Surrogate-model predictions

## zinc-blende GaP in F-43m, Ga vacancy in the first coordination shell of I occupying one P site
ML-predicted HSE06 results
binding energy (positive if they attract) (I_P(+2) + v_Ga(-2) → I_P–v_Ga(0)): 2.53 eV